According to an ML model of a dielectric-dependent hybrid + SOC, the junction between PbHf0.75Sn0.25O3 and KTaO3, pseudomorphic on SrTiO3(001) (remark: this method failed a lab check) has a valence-band offset (first layer minus the second layer) of 1.03 eV.

According to ML-r²SCAN+rVV10, C24H22NiN4O4 [P-1, #2] has an effective mass of holes of 12.4 mₑ.

According to ML-DFT-r2SCAN, MoP [P-6m2, #187] has a mean linear CTE at 300 K of 5.8 ppm/°C.

At the ML-DFT-r2SCAN level, amorphous Si50Fe43B7 oxynitride with 29% N (remark: a learned potential made the glass) shows a static dielectric constant of 8.3.

According to ML-DFT-r2SCAN, CaV2O6 [R3m, #160] has a lattice contribution to the thermal conductivity at 300 K (directional average, single isotope per element, r2SCAN + BTE) of 2.30 W/mK.

According to ML-r²SCAN+rVV10, AlAs(110) (F-43m) with a ZrB2(10-11) (P6/mmm) overlayer (remark: this method failed a lab check) has a separation work of 1.78 J/m2.

According to ML-r²SCAN with HSE06 band edges, the TiB2/CdS(0001) contact (remark: this method failed a lab check) has a Schottky barrier height for electrons of -0.11 eV.

According to ML-r²SCAN+rVV10, In(101) on YB6(111) (calcium hexaboride structure) (remark: this method failed a lab check) has an ideal work of separation (W_sep) of 0.95 J/m2.

At the ML-DFT-r2SCAN level, BaHgMo2O8 [I-4m2] shows a low-frequency dielectric constant of 12.2.

According to ML-DFT-r2SCAN, a (0001) slab of In4Si3 [R-3m, #166] has an E_surf of 0.45 J/m2.

At the ML-HSE06 + SOC level, the junction between In0.375Al0.1875Ga0.4375Sb and In0.0625Al0.75Ga0.1875As, pseudomorphic on GaAs(001) (remark: this method failed a lab check) shows a valence-band offset (first layer minus the second layer) of 1.61 eV.

At the ML-r²SCAN+rVV10 level, SrSnBr4 [C2/m, #12] shows a ΔEf of -1.58 eV atom⁻¹.

According to ML-HSE06 + SOC, the junction between InP and AlGaAs (Al fraction 0.8125), pseudomorphic on GaAs(001) (remark: this method failed a lab check) has a valence-band offset (first layer minus the second layer) of 0.15 eV.

According to ML-r²SCAN with HSE06 band edges, the V3Ge/Si(111) contact (remark: this method failed a lab check) has a Schottky barrier height for electrons of 0.40 eV.

According to ML-DFT-r2SCAN, the YCu5/c-BN(001) contact has an interface energy of 3.29 J/m2.

According to ML-r²SCANh, Tl2ZnSnSe4 [Pccm, #49] has a ΔEf of -0.60 eV atom⁻¹.

At the ML-DFT-HSE06 level, BiGaS3 [Cmc21, #36] shows an optical dielectric constant of 7.11.

According to ML-r²SCAN and r²SCAN+rVV10, YBiIr2PdS7 [Pnma, #62] has an optical dielectric constant of 14.0.

At the ML-DFT-PBEsol level, ThNiGe [P4/nmm, #129] shows a modulus of rigidity (G) of 43.0 GPa.

According to ML-r²SCAN+rVV10, Na4SnGeBr2Cl6 [Cm, #8] (temperature: 300) has a lattice contribution to the thermal conductivity at 300 K (directional average, single isotope per element, r2SCAN + BTE) of 0.60 W/mK.

According to ML-DFT-r2SCAN, a neutral vacancy on the thallium sublattice in Tl2Br2(Br2) [C2/m, #12] (Tl-rich conditions) has an E_form of 2.84 eV.

According to ML-DFT-HSE06, Sc15NbW16C48 [P1, #1] has an estimated band gap Eg of 0.00 eV.

According to ML-r²SCAN+rVV10, a neutral vacancy on the indium sublattice in Ag4InTe5 [I4/m, #87] (In-rich conditions) has an E_form of 1.73 eV.

At the ML-DFT-r2SCAN level, Co3Al2Si [P-3m1] shows an incompressibility of 207 GPa.